Predictions of a model fitted to DFT for materials that may not exist (not first-principles results):

When the Mo<sub>3</sub>Si–diamond(001) interface is calculated with ML-r2SCAN with HSE06 band edges (remark: this method failed a lab check), the n-type barrier height is 4.19 eV.
We ran ML-r2SCAN with HSE06 band edges on the Ca<sub>2</sub>In–β-Ga<sub>2</sub>O<sub>3</sub>(001) interface (remark: this method failed a lab check) and found that its n-type barrier height is -0.01 eV.
We ran ML-r2SCAN with HSE06 band edges on the RuSb–AlN(000-1) interface (remark: this method failed a lab check) and found that its n-type barrier height is 3.33 eV.
When Sc2Pt on AlP(001) is calculated with ML-r2SCAN with HSE06 band edges (remark: this method failed a lab check), the n-type barrier height is 0.31 eV.